ML-r2SCAN+rVV10 with HSE06 band edges predicts that cubic LaP(100) on an orthorhombic antiperovskite Ca3AsN(100) substrate has a VBM of the film relative to the substrate of -0.2 eV.

ML-r2SCAN+rVV10 with HSE06 band edges predicts that cubic La2O3(110) on a zinc-blende ZnTe(100) substrate has a VBM of the film relative to the substrate of -2.4 eV.